Surrogate-model predictions

crystal & functional & remark & interface separation energy [J/m²] \\
\hline
Ba$_{3}$P$_{4}$(010) (Fdd2)/La$_{2}$O$_{2}$S(01-11) (P-3m1) interface & ML-estimated r2SCAN+rVV10 & - & 0.64 \\
PtSi(101) (Pnma)/NiAl(110) (Pm-3m) interface & ML-estimated r2SCAN+rVV10 & - & 2.92 \\
Ag(100) (Fm-3m)/CrSb(0001) (P6$_{3}$/mmc) interface & ML-estimated r2SCAN+rVV10 & - & 1.79 \\
CuGaSe$_{2}$(110) (I-42d)/SmSI(0001) (R-3m) interface & ML-estimated r2SCAN+rVV10 & - & 0.19 \\
YB$_{12}$(100) (Fm-3m)/HfO$_{2}$(010) (Pbca) interface & ML-estimated r2SCAN+rVV10 & this method failed a lab check: work of separation & 2.8 \\
FeNi(101) (P4/mmm)/As$_{2}$Se$_{3}$(010) (P2$_{1}$/c) interface & ML-estimated r2SCAN+rVV10 & this method failed a lab check: work of separation & 1.78 \\
NiSb(0001) (P6$_{3}$/mmc)/CuS(0001) (P6$_{3}$/mmc) interface & ML-estimated r2SCAN+rVV10 & - & 3.02 \\
GeSe(001) (Pnma)/GdGaO$_{3}$(001) (Pnma) interface & ML-estimated r2SCAN+rVV10 & - & 0.62 \\